Compound; Space group; Functional; Result
GeIn; Imma; ML-DFT-r2SCAN; reflectivity at 633 nm 59.7 %
InNi4Sb; P-62m; ML-DFT-r2SCAN; energy change from FM to the most stable non-FM ordering 0 meV per magnetic atom